# Estimates from a network trained on simulations for materials that may not exist

[ML-HSE] Fe₁₆Ga₁₅AlSb₂₄S₈ (P1, #1): estimated electronic band gap = 0.63 eV
[ML-HSE] Zr₂RhPd (Amm2, #38): estimated electronic band gap = 0.00 eV
[ML-HSE] K₄Mn₂SbAs (Amm2, #38): estimated electronic band gap = 1.45 eV
[ML-HSE] C₁₇H₂₃Cl₂V₃O₂Zn (P1, #1): estimated electronic band gap = 3.32 eV
[ML-DD-r2SCANH with spin-orbit coupling] BiAuSc2O6 (Cm): estimated electronic band gap = 2.87 eV
[ML-HSE] Sn₂Pd₇Pt₇ (C2/m, #12): estimated electronic band gap = 0.00 eV
[an ML model of an optimally tuned hybrid with spin-orbit coupling] CaThP6O18 (C2): estimated electronic band gap = 9.52 eV
[ML-GW (G0W0 from r2SCAN)] Ra₂H₂O (P3̄m1, #164): estimated electronic band gap = 3.90 eV
[ML-HSEsol] Li₂Sr₂Mg₂SiTeSe₂ (P3̄m1, #164): estimated electronic band gap = 1.21 eV
[ML-DD-RSH-CAM with spin-orbit coupling] ThHfO4 (P-43m): estimated electronic band gap = 6.96 eV
[ML-HSE] La₂(N₃)NF₂ (C2/m, #12): estimated electronic band gap = 2.53 eV
[ML-HSEsol] SrAu₁₆Be₇Si₈Te₃₂ (P4̄2m, #111): estimated electronic band gap = 0.70 eV